Estimates, from a fitted model

Columns: ML-estimated room-temperature thermal conductivity [W/m·K]; ML-estimated hardness [GPa]; ML-estimated characteristic Debye temperature [kelvin]
STe₂ 1.58 0.97 161
CuCo₁.₃Sn₀.₇S₄ (copper cobalt tin sulfide) 2.29 4.13 332
Ag₂ZrO₃ (silver zirconium oxide) 1.54 4.28 283
Cs4HgBr6 0.343 0.407 96.1
K3Ta2Li3S8 1.15 1.39 191
EuLiAs₀.₂Sb₀.₈ 1.94 2.67 235
Li2Co(SiO4)2·2H2O 2.44 4.66 541
K2FeH2Br5O 0.91 0.88 157
PrGeBO₅ 3.11 8.6 505
CuCl₀.₉Br₀.₁ 0.58 0.67 182
Ca₁.₀₀₄Mn₀.₀₀₃Zn₀.₀₃₉₃Fe₀.₀₁₁Cu₀.₉₄₂₇C₂O₆ (R3̄) 4.04 4.29 481
Ba₆Mg₆AlAs₉ (barium magnesium aluminum arsenide) 1.23 3.30 258
AlSe (aluminum monoselenide) 14.3 1.82 243
Ho₃In₅O₁₂ (holmium indium oxide) 6.6 9.8 422
CaWBr2 1.97 1.73 172
LiPrTe₂ (lithium praseodymium telluride) (R3̄m) 1.34 1.57 198